# A fitted model's guesses for real and hypothetical materials (not calculations)

compound & symmetry & system & theory & impurity solution energy relative to its pure element [eV] \\
\hline
Sb & R3̄m & isolated Ir solute atom & ML-r2SCAN+rVV10 & 0.8 \\
Ru & P6₃/mmc & isolated Al solute atom & ML-r2SCAN meta-GGA & -0.6 \\
face-centered cubic Pd & - & isolated Ba solute atom & ML-r2SCAN meta-GGA & 0.6 \\
Zr & P6/mmm & dilute Mg solute & ML-r2SCAN meta-GGA & 0.3 \\
Sr & Im3̄m & isolated Al solute atom & ML-r2SCAN meta-GGA & 0.3 \\
Ag & P63/mmc & dilute V solute & ML-r2SCAN meta-GGA & 1.1 \\
Cr & Fm-3m & dilute Ta solute & ML-r2SCAN meta-GGA & 0.6 \\
Pt & Fm3̄m & isolated N solute atom & ML-r2SCAN meta-GGA & 2.3 \\